Calculated results with some random noise added

3C-silicon carbide, interstitial Mo diffusion, q=0
functional: approximate r2SCAN
migration barrier in all three dimensions: 2.7 eV

rhombohedral lithium tantalate, interstitial Si diffusion, q=+2
functional: approximate r2SCAN
migration barrier in all three dimensions: 2.28 eV

SnO (P4/nmm), B migration by the interstitial mechanism, tetragonal, charge +1
functional: approximate r2SCAN
remark: r2SCAN's barrier changed by +0.57 eV from the smaller supercell to the larger, so it may not be converged in the cell's size
migration energy for two-dimensional diffusion in the (0 0 1) plane: 1.82 eV

wurtzite beryllium oxide, interstitial In diffusion, q=+3
functional: approximate HSE06
remark: In r2SCAN a form with the displaced host atom further from the guest, or the host further rearranged, lies up to 0.2 eV below the lowest compact form
migration energy for two-dimensional diffusion in the (0 0 1) plane: 1.85 eV